Estimates, from a fitted model

For each compound: ML-estimated thermal conductivity [W m⁻¹ K⁻¹]; ML-estimated formation energy [eV/atom]; ML-estimated bulk modulus [GPa]
Al₆Zn₃BeSi₃S₇ 2.8, -0.78, 71
HoBa₂F₇ 2.1, -4.30, 66
WTm₆O₁₂ 2.4, -3.63, 158
Pr₀.₀₅₆Zr₁.₀₆₄Ir₀.₉₈Sb₀.₉ 5.8, -1.01, 158
ScAsSe₄ 1.7, -0.79, 28.4
HoScSn 7.3, -0.76, 68
CeOSbS₂ 0.9, -1.90, 68
IrFe₃GdO₈ 3.9, -1.93, 180